Neural-network predictions for materials that may not exist (not simulated directly):

With ML-r²SCAN+rVV10, we obtain for rhombohedral Bi3In2Pt4ScSn in R-3m, rhombohedral a bulk modulus of 104 GPa.